Surrogate-model predictions

ML-predicted r²SCAN+rVV10 run on WSi2(110) (I4/mmm) deposited on PrCd(111) (Pm-3m) finished: work of separation = 2.59 J/m²
ML-predicted r²SCAN+rVV10 run on NbBO4(110) (I4_1/amd) deposited on RbNdS2(10-14) (R-3m) finished: work of separation = 0.54 J/m²